Machine-learning estimates, not calculations

Task: estimate the ML-r²SCAN+rVV10 result for W5Si3 (110) [I4/mcm]/Hf2N2S (0001) [P-3m1] (remark: this method failed a lab check: work of separation).
Answer: work of separation 2.33 J/m²

Q: What does ML-r²SCAN+rVV10 give for MoP (0001) [P-6m2]/Gd3BiO3 (100) [C2/m] (remark: this method failed a lab check: work of separation)?
A: The work of separation is 2.88 J/m².

Q: What does ML-r²SCAN+rVV10 give for YGe (010) [Cmcm]/PrMg (100) [Pm-3m]?
A: The work of separation is 1.79 J/m².

Q: What does ML-r²SCAN+rVV10 give for NdSb (100) [Fm-3m]/MgTa2O6 (100) [P4_2/mnm] (remark: this method failed a lab check: work of separation)?
A: The work of separation is 1.15 J/m².

Task: estimate the ML-r²SCAN+rVV10 result for Pna21 ZnCl2(100) on Imm2 SrSi6N8(110).
Answer: work of separation 1.78 J/m²

Task: estimate the ML-r²SCAN+rVV10 result for NbAu2 (11-20) [P6/mmm]/Cu2ZnSiTe4 (001) [I-42m] (remark: this method failed a lab check: work of separation).
Answer: work of separation 1.63 J/m²

Task: estimate the ML-r²SCAN+rVV10 result for P-3m1 Ta2C(0001) on Pm-3m PrHg(111).
Answer: work of separation 2.77 J/m²

Q: What does ML-r²SCAN+rVV10 give for FeNi3 (110) [Pm-3m]/Zn (0001) [P6_3/mmc]?
A: The work of separation is 3.38 J/m².

Q: What does ML-r²SCAN+rVV10 give for Ibam Ba2ZnSb2(010) on P4/mbm KAlF4(001)?
A: The work of separation is 0.38 J/m².

Task: estimate the ML-r²SCAN+rVV10 result for CuAu (001) [P4/mmm]/Pt (111) [Fm-3m].
Answer: work of separation 4.31 J/m²

Task: estimate the ML-r²SCAN+rVV10 result for MoP (10-10) [P-6m2]/LaInO3 (100) [Pnma] (remark: this method failed a lab check: work of separation).
Answer: work of separation 1.36 J/m²

Q: What does ML-r²SCAN+rVV10 give for MgGeP2 (100) [I-42d]/Rb3AuO (100) [Pm-3m]?
A: The work of separation is 1.5 J/m².

Task: estimate the ML-r²SCAN+rVV10 result for Cd(0001) on YOF(0001) (rhombohedral oxyfluoride structure) (remark: this method failed a lab check: a work of adhesion's change between two substrates).
Answer: work of separation 0.38 J/m²

Task: estimate the ML-r²SCAN+rVV10 result for I4/mmm La2BiO2(101) on Fm-3m PaN(100).
Answer: work of separation 1.69 J/m²

Task: estimate the ML-r²SCAN+rVV10 result for Fd-3m MgCu2(110) on Fm-3m Ag(110).
Answer: work of separation 2.8 J/m²

Task: estimate the ML-r²SCAN+rVV10 result for Ca3SnO (110) [Pm-3m]/InSb (110) [F-43m].
Answer: work of separation 1.3 J/m²

Task: estimate the ML-r²SCAN+rVV10 result for VH2 (111) [Fm-3m]/Ca3VN3 (010) [Cmcm] (remark: this method failed a lab check: work of separation).
Answer: work of separation 0.97 J/m²

Task: estimate the ML-r²SCAN+rVV10 result for the TaN-terminated ε-TaN-structured TaN (11−21)–CuZn (110) interface (remark: this method has passed no lab check, and failed one on pairs that react).
Answer: work of separation 2.47 J/m²

Q: What does ML-r²SCAN+rVV10 give for the RhSi (001)–Ca (001) interface (remark: this method has passed no lab check, and failed one on pairs that react)?
A: The work of separation is 2.44 J/m².

Task: estimate the ML-r²SCAN+rVV10 result for Tc (10-10) [P6_3/mmc]/LaZn (110) [Pm-3m].
Answer: work of separation 3.29 J/m²

Q: What does ML-r²SCAN+rVV10 give for Al (111) [Fm-3m]/TaNi2 (112) [I4/mmm]?
A: The work of separation is 4.46 J/m².

Q: What does ML-r²SCAN+rVV10 give for NaTmS2 (10-14) [R-3m]/Li2AgSb (110) [F-43m]?
A: The work of separation is 0.72 J/m².

Task: estimate the ML-r²SCAN+rVV10 result for Fm-3m Fe3Al(100) on Im-3m W(110).
Answer: work of separation 4.82 J/m²

Task: estimate the ML-r²SCAN+rVV10 result for TiIr3 (100) [Pm-3m]/AuI (001) [P4_2/ncm] (remark: this method failed a lab check: work of separation).
Answer: work of separation 1.34 J/m²